| Formula | Space group | Method | Remark | top zone-centre optical mode [cm-1] |
|---|---|---|---|---|
| Zn$_8$Hg$_3$Te$_7$S$_4$ | P2/c | ML-DFT (r2SCAN) | without LO-TO splitting | 320 |
| Gd$_3$Lu$_2$Ni$_5$B$_{15}$O$_{34}$ | P2$_1$/c | ML-r²SCAN+U | without LO-TO splitting | 1367 |